# Neural-network predictions (not simulated directly)

(110)-oriented rock salt KH surface, from the bulk band edges / ML-HSE06 hybrid DFT / E_vac − E_VBM 4.6 eV
(110)-oriented cubic HfRaO3 surface (space group Pm-3m, No. 221), from the bulk band edges / ML-HSE06 hybrid DFT / E_vac − E_VBM 7.0 eV